Estimated by a model fitted to DFT

## film of Pt(001) on HfN(110)
surrogate r²SCAN+rVV10 results
remark: this method has passed no lab check, and failed one on pairs that react
ideal work of separation (W_sep): 4.55 J/m²

## cubic Fe(111)/tetragonal BaTiO3(100)
surrogate r²SCAN+rVV10 results
remark: this method failed a lab check: work of separation
separation work: 2.05 J/m²

## film of Hf(0001) on HfSi2(111)
surrogate r²SCAN+rVV10 results
remark: this method has passed no lab check, and failed one on pairs that react
ideal work of separation (W_sep): 4.14 J/m²

## body-centered tetragonal In(110)/Cu3Au-type PaIr3(110)
surrogate r²SCAN+rVV10 results
separation work: 3.75 J/m²

## rhombohedral Ti2O3(01-12)/orthorhombic FeP2(001)
surrogate r²SCAN+rVV10 results
remark: this method failed a lab check: work of separation
separation work: 2.49 J/m²

## monoclinic Nb2Se3(10-1)/trigonal Rb2PtC2(10-10)
surrogate r²SCAN+rVV10 results
remark: this method failed a lab check: work of separation
separation work: 0.4 J/m²

## orthorhombic Nb2B3(010)/cubic MgAu(110)
surrogate r²SCAN+rVV10 results
separation work: 2.85 J/m²

## orthorhombic CaZrO3(010)/tetragonal BaMoO4(001)
surrogate r²SCAN+rVV10 results
separation work: 1.5 J/m²

## hexagonal SrCuAs(10-10)/orthorhombic Rh2S3(100)
surrogate r²SCAN+rVV10 results
separation work: 1.39 J/m²

## antifluorite Rh2P(100)/cubic TiC(100)
surrogate r²SCAN+rVV10 results
separation work: 3.64 J/m²

## R-3 CaSnO3(10-14) on Cmc21 HfGeTe4(010)
surrogate r²SCAN+rVV10 results
separation work: 0.34 J/m²

## film of Al(001) on Ti-ended Ti5Si3(10−11)
surrogate r²SCAN+rVV10 results
remark: this method has passed no lab check, and failed one on pairs that react
ideal work of separation (W_sep): 3.05 J/m²